All values below are estimates from a machine-learned model of what the named method would give, not calculations or measurements. Some random noise has been added.

The ML-predicted HSE06 binding energy (positive if they attract) (between neutral defects) for a vacancy of Te next to O on Te's site in ZnTe (F-43m) is about 0.5 eV.
Question: For a vacancy of O next to Br on O's site in bixbyite In2O3 (Ia-3), what is the complex binding energy for neutral pair from neutral constituents (positive if bound) in ML-predicted HSE06? Answer: about 0.4 eV.
ML-predicted HSE06 | Bi on Al's site next to interstitial Mo in alpha-Al2O3 (R-3c) | binding energy (positive if they attract) (between neutral defects) | 1.65 eV
Next is an interface holding an amount of H equivalent to 2.43 ML between K(110) and TiSi(001) (remark: not checked against measurements), where ML-predicted r²SCAN puts the impurity-modified work of separation at about 0.84 J m-2.
